Formula, Method, Remark, Electron barrier [eV]
amorphous B1O0.33N0.78 on 4H-SiC, ML-r2SCAN with hybrid band edges, a learned potential made the glass; this method failed a lab check, 2.60
amorphous Mg0.6Sc0.4O1.2/4H-SiC insulator-semiconductor interface, ML-r2SCAN with hybrid band edges, a learned potential made the glass; this method failed a lab check, 0.36
amorphous tantalum pentoxide/Ga2AsP insulator-semiconductor interface, ML-r2SCAN with hybrid band edges, a learned potential made the glass; this method failed a lab check, 0.72
amorphous Sn0.9Ge0.1O1.9 on Si, ML-r2SCAN with hybrid band edges, a learned potential made the glass; this method failed a lab check, -1.37
amorphous Hf0.6Ta0.4O1.34N0.57/gallium nitride insulator-semiconductor interface, ML-r2SCAN with hybrid band edges, a learned potential made the glass; this method failed a lab check, 0.77
amorphous Si0.1Zr0.9O2/germanium insulator-semiconductor interface, ML-r2SCAN with hybrid band edges, a learned potential made the glass; this method failed a lab check, 2.26
amorphous Hf0.9Y0.1O1.95 on monolayer WSe2, ML-r2SCAN with hybrid band edges, a learned potential made the glass; this method failed a lab check, 1.65
amorphous Ga0.8Ta0.2O1.7/gallium nitride insulator-semiconductor interface, ML-r2SCAN with hybrid band edges, a learned potential made the glass; this method failed a lab check, 0.98
amorphous Al2Ti2O7 on SiGe, ML-r2SCAN with hybrid band edges, a learned potential made the glass; this method failed a lab check, 0.88
amorphous Hf0.8Al0.2O1.9 on GaSb, ML-r2SCAN with hybrid band edges, a learned potential made the glass; this method failed a lab check, 2.40
amorphous Al0.9Ba0.1O1.45/gallium arsenide insulator-semiconductor interface, ML-r2SCAN with hybrid band edges, a learned potential made the glass; this method failed a lab check, 2.24
amorphous Pr0.6Zr0.4O1.03N0.44 on 4H-SiC, ML-r2SCAN with hybrid band edges, a learned potential made the glass; this method failed a lab check; 4f levels left out, -0.14